# Learned estimates of DFT results for real and hypothetical materials (not first-principles results)

Formula	Space group	Theory	Result
BaCu2O4	No. 62	ML-HSE06	high-frequency dielectric constant 5.15
TiPdO4	No. 141	ML-r2SCANh	high-frequency dielectric constant 9.5
K5GeB24H3F24	No. 202	ML-HSE06	high-frequency dielectric constant 2.28
Na3B3O5(OH)2	No. 62	ML-r²SCAN	electronic contribution to the dielectric constant from r2SCAN 2.27
Ca4Cd3NF11	No. 164	ML-r²SCAN	high-frequency dielectric constant 2.74
Y6NiGe4Te13S	No. 2	ML-r2SCAN+rVV10 and PBEsol+U	high-frequency dielectric constant 16.8
Ba5CaMg2Si4O16	No. 5	ML-r²SCAN	electronic contribution to the dielectric constant from r2SCAN 3.16
KCu2TaSe4	Ama2	ML-r2SCAN and r2SCAN+rVV10	high-frequency dielectric constant 5.58
LiTiF5	No. 15	ML-PBEsol+U	high-frequency dielectric constant 2.32
Cu2CdGeO4	Pmn21	ML-r2SCANh	high-frequency dielectric constant 4.98
CaAg2SnS4	No. 23	ML-r²SCAN	electronic contribution to the dielectric constant from r2SCAN 6.29
Ca2CuZn2P3	No. 194	ML-r²SCAN	high-frequency dielectric constant 10.1
SrCdP2O7	No. 4	ML-HSE06	high-frequency dielectric constant 2.68
SiO	No. 36	ML-r²SCAN	electronic contribution to the dielectric constant from r2SCAN 4.32
LiBi(CO3)2	No. 148	ML-r²SCAN	electronic contribution to the dielectric constant from r2SCAN 3.54
Ti3Sn2O8	No. 155	ML-r2SCANh	high-frequency dielectric constant 5.07